According to ML-r2SCAN+U, RhPO4 (Im-3m) has a hole mass of 2.91 m_e.